The (101) facet of ErCo₂B₂ in C2/c, #15 was studied in ML-r²SCAN, where its work function equals 4.16 eV. Within ML-r²SCAN, MgNb2F10 in I4mm is found to have a hole mass of 10.1 m_e. A neutral vacancy on the silver sublattice in Ag₂CdGeS₃Se in Cm, #8 (in the silver-rich limit) was studied in ML-r2SCAN+rVV10, where its defect formation energy equals 0.55 eV. Li on Be's site in BeS in F-43m was studied in an ML model of the study of a defect (r2SCAN, against HSE06's band edges) (remark: further charges may be stable), where its defect's formation energy in mid-gap, under the growth that favours it equals 0.27 eV. Within an ML model of the study of adsorption in HSE06+D4 (starting from r2SCAN's structures), the (010) surface of Ta3NiP4 in Pm is found to have an adsorption energy of CO by HSE06+D4 of -2.12 eV. Hf₃Te₄ (10-10) [P6₃/m] with a CoSi₂ (110) overlayer, lattice match 2 was studied in ML-r2SCAN+rVV10 (remark: this method failed a lab check), where its work of separation equals 1.85 J/m². a film of EuSi₂ on InP (001) was studied in ML-r²SCAN, where its interface energy equals -0.26 J/m². Cu2MgSnTe4 in Pmn21 was studied in ML-r2SCAN+rVV10, where its hole mass equals 0.60 m_e.